Estimated by a model fitted to DFT

Q: What does ML-predicted HSE06 give for one Ni atom in an interstitial position directly beside the Be-on-Ga substitution in monoclinic Ga2O3?
A: The equilibrium binding energy at the conduction band's bottom is 0.58 eV.